Task: estimate the ML-r²SCAN+D3 result for a-Si₁₅As₆₄Sb₅Te₁₆ (remark: a learned potential made the glass).
Answer: formation energy 0.0 eV/atom

Task: estimate the ML-r²SCAN+D3 result for a-Ge₁₂As₂₈S₆₀ (remark: a learned potential made the glass).
Answer: formation energy -0.1 eV/atom